## ZnGa<sub>2</sub>Se<sub>4</sub> (zinc selenogallate) in I-4, (001) face, from the bulk band edges
ML-HSE06 results
conduction band minimum below the vacuum level: 3.6 eV

## Sm<sub>2</sub>Te<sub>3</sub> (samarium sesquitelluride) in Ia-3, (111) face, from the bulk band edges
ML-r2SCAN results
remark: 4f levels left out
conduction band minimum below the vacuum level: 4.0 eV

## (101) Ga<sub>2</sub>TeS<sub>4</sub> surface in I4/m, from the bulk band edges
ML-HSE06 results
conduction band minimum below the vacuum level: 3.6 eV

## (101) Al<sub>2</sub>In<sub>2</sub>Pd<sub>3</sub>O<sub>12</sub> surface in I-42m, from the bulk band edges
ML-HSE06 results
conduction band minimum below the vacuum level: 4.8 eV

## (001) BaAl<sub>2</sub>Se<sub>2</sub>S<sub>2</sub> surface in I4mm, from the bulk band edges
ML-HSE06 results
conduction band minimum below the vacuum level: 0.9 eV

## (010) Pr<sub>3</sub>Mg<sub>3</sub>Tl<sub>3</sub>As<sub>3</sub>BrO<sub>4</sub> surface in P-1, from the bulk band edges
ML-HSE06 results
remark: 4f levels left out
conduction band minimum below the vacuum level: 2.4 eV

## (3-11) Sr<sub>3</sub>Cd<sub>3</sub>Si<sub>4</sub>O<sub>14</sub> surface in P1, from the bulk band edges
ML-HSE06 results
conduction band minimum below the vacuum level: 2.7 eV

## NiI<sub>2</sub> (nickel diiodide) in R-3m, (10-14) face, from the bulk band edges
ML-HSE06 results
conduction band minimum below the vacuum level: 4.2 eV

## Li<sub>2</sub>TiO<sub>3</sub> (lithium metatitanate) in C2/c, (010) face, from the bulk band edges
ML-HSE06 results
conduction band minimum below the vacuum level: 2.0 eV

## ScInO3 in R-3, (10-11) surface, from the bulk band edges
ML-HSE06 results
conduction band minimum below the vacuum level: 2.6 eV

## (112) C<sub>10</sub>H<sub>8</sub>N<sub>2</sub>O<sub>4</sub>Zn surface in P-1, from the bulk band edges
ML-r2SCAN results
conduction band minimum below the vacuum level: 3.4 eV

## In2Te3 in C2/m, (001) surface, from the bulk band edges
ML-r2SCAN+rVV10 results
conduction band minimum below the vacuum level: 4.8 eV

## NaBeAs in P63/mmc, (10-10) surface, from the bulk band edges
ML-r2SCAN results
conduction band minimum below the vacuum level: 1.5 eV

## (201) Co<sub>2</sub>CdCSe<sub>2</sub>S<sub>2</sub> surface in C2, from the bulk band edges
ML-HSE06 results
conduction band minimum below the vacuum level: 4.3 eV

## K(H3PO4)(HSO4) in P21, (10-1) surface, from the bulk band edges
ML-r2SCAN+rVV10 results
conduction band minimum below the vacuum level: 1.1 eV

## (100) BeHgGe<sub>2</sub>As<sub>4</sub> surface in I-4, from the bulk band edges
ML-r2SCAN+rVV10 results
conduction band minimum below the vacuum level: 4.5 eV